Rough figures, taken from calculations and perturbed at random

approximate HSE06 run on baddeleyite-type HfO2, one Nb atom in place of a host Hf atom as a nearest neighbour of the C-on-O substitution finished: distance of the +4/+3 level below the conduction band = 3.27 eV
approximate HSE06 run on bixbyite In2O3 [Ia-3], Ga on In's site next to a vacancy of In (remark: Ga_In–v_In(+2) can rearrange into a lower defect; the host may rearrange around Ga_In–v_In(+2); the host may rearrange around Ga_In–v_In(+1)) finished: charge transition level (+2/+1) below the conduction band minimum = 2.13 eV
approximate HSE06 run on monoclinic ZrO2, Mg replacing a Zr atom paired with substitutional Sr on the Zr sublattice (remark: the host may rearrange around Mg_Zr–Sr_Zr(-2)) finished: depth of the -2/-4 level below the CBM = 3.34 eV
approximate HSE06 run on low quartz (SiO2), complex of C at a site normally held by Si and F at an interstitial site at nearest-neighbour separation (remark: some electrons of C_Si–F_i(-3) may be the host's own; C_Si–F_i(-3) may not be converged; C_Si–F_i can rearrange into a lower defect) finished: transition level below conduction band (-2/-3) = 0.42 eV
approximate HSE06 run on bulk 2H-WS2, first-neighbour pair formed by N substituting for S and N substituting for S (remark: N_S–N_S(-1) has its parts in two layers) finished: distance of the 0/-1 level below the conduction band = 1 eV
approximate HSE06 run on wurtzite GaN, substitutional Sc on the Ga site immediately neighbouring P substituting for N finished: depth of the +1/0 level below the CBM = 3.05 eV